A fitted model's guesses for real and hypothetical materials (not first-principles results).

ML-r²SCAN+rVV10 with HSE06 band edges run on tetragonal diplatinum silicide (112) deposited on trigonal tin disulfide (0001) (remark: this method failed a lab check) finished: electron Schottky barrier = 0.39 eV
ML-r²SCAN+rVV10 with HSE06 band edges run on tetragonal Ti5Se4(100) deposited on rhombohedral lithium tantalate (11-20) (remark: this method failed a lab check) finished: electron Schottky barrier = 0.50 eV
ML-r²SCAN+rVV10 with HSE06 band edges run on tetragonal tungsten disilicide (001) deposited on tetragonal silver indium sulfide (101) (remark: this method failed a lab check) finished: electron Schottky barrier = 0.17 eV
ML-r²SCAN+rVV10 with HSE06 band edges run on α-Ti3AlC2(0001) deposited on cubic ScNiBi(110) (remark: this method failed a lab check) finished: electron Schottky barrier = 0.15 eV
ML-r²SCAN+rVV10 with HSE06 band edges run on hexagonal holmium(10-10) deposited on cubic copper tantalum sulfide (100) (remark: this method failed a lab check; 4f levels left out) finished: electron Schottky barrier = 0.92 eV
ML-r²SCAN+rVV10 with HSE06 band edges run on monoclinic Pt5Se4(001) deposited on layered hexagonal MgMoN2(0001), coincidence cell 3 (remark: this method failed a lab check) finished: electron Schottky barrier = 1.53 eV
ML-r²SCAN+rVV10 with HSE06 band edges run on tetragonal yttrium disilicide (103) deposited on cubic calcium oxide (100) (remark: this method failed a lab check) finished: electron Schottky barrier = 1.87 eV
ML-r²SCAN+rVV10 with HSE06 band edges run on Pnma PdSi(011) on Ia-3 La2O3(110) (remark: this method failed a lab check) finished: electron Schottky barrier = 1.46 eV
ML-r²SCAN+rVV10 with HSE06 band edges run on hexagonal magnesium(0001) deposited on cubic boron nitride (110) (remark: this method failed a lab check) finished: electron Schottky barrier = 2.51 eV
ML-r²SCAN+rVV10 with HSE06 band edges run on cubic scandium trialuminide (110) deposited on 1:2 ordered perovskite barium magnesium tantalate (0001) (remark: this method failed a lab check) finished: electron Schottky barrier = 0.45 eV
ML-r²SCAN+rVV10 with HSE06 band edges run on cubic MgPd(111) deposited on α-Zn2SiO4(11-20) (remark: this method failed a lab check) finished: electron Schottky barrier = 1.27 eV
ML-r²SCAN+rVV10 with HSE06 band edges run on hexagonal Hf5Si3(10-10) deposited on rhombohedral indium fluoride (01-12) (remark: this method failed a lab check) finished: electron Schottky barrier = 0.10 eV